Calculated results with some random noise added

- baddeleyite (ZrO<sub>2</sub>), Ta-on-Zr substitution neighboring a C-on-O substitution: approximate HSE06 hybrid DFT pair binding energy (Fermi level in the middle of the gap, isolated defects minus complex) -0.27 eV
- c-Si, substitutional As neighboring substitutional Al: approximate HSE06 hybrid DFT pair binding energy (neutral pair from neutral constituents, isolated defects minus complex) 1.63 eV
- zinc-blende GaAs in F-43m, Mg on Ga's site next to Si on As's site: approximate HSE06 hybrid DFT pair binding energy (Mg<sub>Ga</sub><sup>-1</sup> + Si<sub>As</sub><sup>-1</sup> → (Mg<sub>Ga</sub>–Si<sub>As</sub>)<sup>-2</sup>, isolated defects minus complex) -1.01 eV
- bixbyite In2O3 in Ia-3, interstitial F next to interstitial F: approximate HSE06 hybrid DFT (remark: F_i–F_i(+1) can rearrange into a lower defect; F_i–F_i can rearrange into a lower defect; F_i(+1) can rearrange into a lower defect; F_i can rearrange into a lower defect) pair binding energy (F<sub>i</sub><sup>0</sup> + F<sub>i</sub><sup>+1</sup> → (F<sub>i</sub>–F<sub>i</sub>)<sup>+1</sup>, isolated defects minus complex) 0.06 eV
- monoclinic HfO<sub>2</sub>, Sr-on-Hf substitution neighboring a S-on-O substitution: approximate HSE06 hybrid DFT (remark: the host may rearrange around Sr_Hf(0)) pair binding energy (neutral pair from neutral constituents, isolated defects minus complex) 3.54 eV
- zircon-type HfSiO<sub>4</sub>, Y-on-Hf substitution neighboring a Ti-on-Hf substitution: approximate HSE06 hybrid DFT pair binding energy (Ti<sub>Hf</sub><sup>+1</sup> + Y<sub>Hf</sub><sup>0</sup> → (Ti<sub>Hf</sub>–Y<sub>Hf</sub>)<sup>+1</sup>, isolated defects minus complex) 0.74 eV
- cubic MgO in Fm-3m, H in an interstitial position neighboring an O vacancy: approximate HSE06 hybrid DFT pair binding energy (V<sub>O</sub><sup>+2</sup> + H<sub>i</sub><sup>+1</sup> → (V<sub>O</sub>–H<sub>i</sub>)<sup>+3</sup>, isolated defects minus complex) -0.71 eV
- zinc-blende GaP in F-43m, Zn-on-Ga substitution neighboring a Zn-on-Ga substitution: approximate HSE06 hybrid DFT pair binding energy (Zn<sub>Ga</sub><sup>-1</sup> + Zn<sub>Ga</sub><sup>-1</sup> → (Zn<sub>Ga</sub>–Zn<sub>Ga</sub>)<sup>-2</sup>, isolated defects minus complex) -0.3 eV
- alpha-Ge, O in an interstitial position neighboring O in an interstitial position: approximate HSE06 hybrid DFT pair binding energy (neutral pair from neutral constituents, isolated defects minus complex) 0.27 eV
- α-Al2O3 in R-3c, Hf on Al's site next to a vacancy of O: approximate HSE06 hybrid DFT pair binding energy (Fermi level in the middle of the gap, isolated defects minus complex) 0.22 eV
- B4 ZnO, Li-on-Zn substitution neighboring a Li-on-Zn substitution: approximate HSE06 hybrid DFT (remark: Li_Zn probably holds its hole too weakly here) pair binding energy (Fermi level in the middle of the gap, isolated defects minus complex) -0.41 eV
- cubic C in Fd-3m, substitutional Be neighboring substitutional Be: approximate HSE06 hybrid DFT pair binding energy (Fermi level at the valence band maximum, isolated defects minus complex) 3.04 eV
- wurtzite GaN in P6<sub>3</sub>mc, S-on-N substitution neighboring a C-on-N substitution: approximate HSE06 hybrid DFT pair binding energy (C<sub>N</sub><sup>0</sup> + S<sub>N</sub><sup>+1</sup> → (C<sub>N</sub>–S<sub>N</sub>)<sup>+1</sup>, isolated defects minus complex) 0.31 eV
- monoclinic InGaZnO<sub>4</sub> in P2/m, W-on-In substitution neighboring a F-on-O substitution, ordered alloy structure: approximate HSE06 hybrid DFT pair binding energy (F<sub>O</sub><sup>+1</sup> + W<sub>In</sub><sup>+2</sup> → (F<sub>O</sub>–W<sub>In</sub>)<sup>+3</sup>, isolated defects minus complex) -0.33 eV
- sphalerite-type CdTe, As-on-Te substitution neighboring an As-on-Te substitution: approximate HSE06 hybrid DFT (remark: the host may rearrange around As_Te(+1)) pair binding energy (As<sub>Te</sub><sup>+1</sup> + As<sub>Te</sub><sup>+1</sup> → (As<sub>Te</sub>–As<sub>Te</sub>)<sup>+2</sup>, isolated defects minus complex) 0.89 eV
- 4H-SiC in P6<sub>3</sub>mc, Ge-on-Si substitution neighboring a F-on-C substitution: approximate HSE06 hybrid DFT pair binding energy (F<sub>C</sub><sup>-1</sup> + Ge<sub>Si</sub><sup>0</sup> → (F<sub>C</sub>–Ge<sub>Si</sub>)<sup>-1</sup>, isolated defects minus complex) 0.08 eV
- α-quartz SiO<sub>2</sub> in P3<sub>2</sub>21, O self-interstitial neighboring a Hf-on-Si substitution: approximate HSE06 hybrid DFT pair binding energy (Hf<sub>Si</sub><sup>0</sup> + O<sub>i</sub><sup>-1</sup> → (Hf<sub>Si</sub>–O<sub>i</sub>)<sup>-1</sup>, isolated defects minus complex) 1.73 eV
- hexagonal La<sub>2</sub>O<sub>3</sub>, H in an interstitial position neighboring a Sr-on-La substitution: approximate HSE06 hybrid DFT pair binding energy (neutral pair from neutral constituents, isolated defects minus complex) 4.82 eV
- zinc-blende SiGe in F-43m, C on Si's site next to a vacancy of Si, an ordered alloy: approximate HSE06 hybrid DFT (remark: C_Si–v_Si(0) can rearrange into a lower defect; C_Si–v_Si can rearrange into a lower defect; C_Si(0) can rearrange into a lower defect) pair binding energy (neutral pair from neutral constituents, isolated defects minus complex) -0.01 eV
- CuAu-I ordered InGaAs<sub>2</sub>, H in an interstitial position neighboring a Si-on-In substitution, ordered alloy structure: approximate HSE06 hybrid DFT pair binding energy (Si<sub>In</sub><sup>+1</sup> + H<sub>i</sub><sup>+1</sup> + 2 e⁻ → (Si<sub>In</sub>–H<sub>i</sub>)<sup>0</sup>, isolated defects minus complex) 0.52 eV
- hexagonal GeO<sub>2</sub>, N-on-O substitution neighboring an Al-on-Ge substitution: approximate HSE06 hybrid DFT pair binding energy (Al<sub>Ge</sub><sup>-1</sup> + N<sub>O</sub><sup>-1</sup> → (Al<sub>Ge</sub>–N<sub>O</sub>)<sup>-2</sup>, isolated defects minus complex) -0.93 eV
- wurtzite AlN in P6<sub>3</sub>mc, Sc-on-Al substitution neighboring a Li-on-Al substitution: approximate HSE06 hybrid DFT pair binding energy (Li<sub>Al</sub><sup>-1</sup> + Sc<sub>Al</sub><sup>0</sup> → (Li<sub>Al</sub>–Sc<sub>Al</sub>)<sup>-1</sup>, isolated defects minus complex) -0.06 eV
- monoclinic HfZrO<sub>4</sub> in Pc, Ta-on-Hf substitution neighboring an Al-on-Zr substitution, ordered alloy structure: approximate HSE06 hybrid DFT (remark: some electrons of Al_Zr–Ta_Hf(-4) may be the host's own; some electrons of Ta_Hf(-3) may be the host's own) pair binding energy (Al<sub>Zr</sub><sup>-1</sup> + Ta<sub>Hf</sub><sup>-3</sup> → (Al<sub>Zr</sub>–Ta<sub>Hf</sub>)<sup>-4</sup>, isolated defects minus complex) -0.01 eV
- 2H-WS2 in P63/mmc, O on S's site next to O on S's site: approximate HSE06 hybrid DFT pair binding energy (Fermi level in the middle of the gap, isolated defects minus complex) -0.12 eV